These calculated values have been blurred a little, so none is exact.

Note that the approximate HSE06 + spin-orbit coupling valence band offset (In$_{0.25}$Al$_{0.75}$As$_{0.75}$Sb$_{0.25}$ relative to In$_{0.3125}$Al$_{0.4375}$Ga$_{0.25}$As) for an In$_{0.25}$Al$_{0.75}$As$_{0.75}$Sb$_{0.25}$/In$_{0.3125}$Al$_{0.4375}$Ga$_{0.25}$As heterostructure, (001) orientation, at the in-plane lattice constant of InP is about 0.15 eV.
Approximate r²SCAN puts the ΔG$_{seg}$ at grain boundaries for cobalt in titanium at 500 K at -0.5 eV.
Property: conduction band offset (SrSnO$_{3}$ relative to PbTiO$_{3}$); system: a PbTiO$_{3}$/SrSnO$_{3}$ heterostructure, (001) orientation, at the in-plane lattice constant of PbTiO$_{3}$ (remark: this method failed a lab check: barrier for electrons); approximate dielectric-dependent hybrid + spin-orbit coupling value: about 0.31 eV.
What does approximate r²SCAN give for the partitioning energy (bulk Ge minus bulk Si$_{0.25}$Ge$_{0.75}$) of antimony replacing germanium or silicon at the interface between the Ge layer and the Si$_{0.25}$Ge$_{0.75}$(001) substrate (1.59×10¹⁴ per cm²) (remark: the alloy is an ordered stand-in)? about 0.02 eV.
Method: approximate r²SCAN; property: migration energy barrier along the [0 1 0] direction; structure: Mn diffusing interstitially in θ-Al$_{2}$O$_{3}$ (+2 charge state, unpaired electrons: 5); value: 1.13 eV.
At the approximate PBE0 level, the (+3/+1) defect level above the top of the valence band for C on O's site next to N on O's site in alpha-quartz SiO2 (P3221) (remark: C_O–N_O(+3) may not be converged; the host may rearrange around C_O–N_O(+3)) is 1.55 eV.
With approximate PBE0, the E$_{b}$ (positive means attraction) for (As$_{Si}$-B$_{Si}$)$^{+1}$ from As$_{Si}^{+1}$ + B$_{Si}^{0}$ for a complex of a substitutional B impurity at the Si site and a substitutional As impurity at the Si site in alpha-quartz SiO$_{2}$ (P3$_{2}$21, trigonal) is about 0.3 eV.
For reference, the approximate r2SCAN+rVV10 with HSE06 band edges conduction band offset (GaS relative to SnS) for the GaS/SnS vdW heterojunction is about -0.5 eV.
If approximate r²SCAN is used for F on O's site next to Sr on La's site in hexagonal La2O3 (P-3m1), the resulting metastable (-1/-2) defect level above the top of the valence band is 3.44 eV.
If you need the conduction band offset (MoSe$_{2}$ relative to MoS$_{2}$) for MoSe2 on MoS2, approximate r2SCAN+rVV10 with HSE06 band edges gives about 0.19 eV.
We consider a complex of a vacancy on the Al sublattice and a substitutional Zn impurity at the Al site in wurtzite AlN (remark: Zn_Al–v_Al can rearrange into a lower defect), for which the approximate PBE0 (-2/-3) defect level above the top of the valence band is about 3.1 eV.
Approximate r²SCAN | the Cl interstitial at the interface between Ge and the Si(110) substrate (0.8×10¹⁴ per cm²) (remark: another sort of site lies lower) | ΔE$_{seg}$ (bulk Ge → interface) | about 0.0 eV
